## Ta5Nb5Rh2 (010) surface (space group C2/m)
ML-r²SCAN results
WF: 4.47 eV

## Gd6NiPd (space group Pm-3), (211) surface
ML-r²SCAN results
WF: 3.04 eV

## Ca2Mg (001) surface (space group P4/mmm)
ML-r²SCAN results
WF: 2.92 eV

## Pt2BrGa (210) surface (space group Pbcm)
ML-r2SCAN+rVV10 results
WF: 5.09 eV

## zirconium(IV) telluride (0001) surface (space group P-3m1)
ML-vdW-DF3-opt2 results
WF: 5.03 eV

## Sc3AlSi2 (015) surface (space group Immm)
ML-r2SCAN+rVV10 results
WF: 3.85 eV

## Ti19AsS36 (0001) surface (space group P-3m1)
ML-r2SCAN+rVV10 results
WF: 5.86 eV

## Li4Sn2H (010) surface (space group Cmmm)
ML-r²SCAN results
WF: 3.02 eV

## Pd6TeRe2 (space group C2/m), (11-3) surface
ML-r²SCAN results
WF: 4.80 eV

## W6Ru (10-11) surface (space group R-3)
ML-r²SCAN results
WF: 4.32 eV

## AlNb2Ta (112) surface (space group P4/nmm)
ML-r²SCAN results
WF: 4.37 eV

## Pt3Si2 (11-1) surface (space group P2_1/m)
ML-r²SCAN results
WF: 5.07 eV